Estimates from a network trained on simulations for real and hypothetical materials (not simulated directly):

YCuO2 in I41/a, No. 88, at 300 K by ML-r2SCAN meta-GGA → c-axis phonon thermal conductivity kph 8 W m⁻¹ K⁻¹